Within ML-r2SCAN+rVV10 with HSE06 band edges, monolayer PtSe2 on Sn(100) (remark: this method failed a lab check) is found to have an electron barrier of 0.7 eV. amorphous 40.7Al2O3-22Sc2O3-37.4SiO2 (mol%) was studied in an ML model of a learned potential, where its density equals 3.0 g/cm³.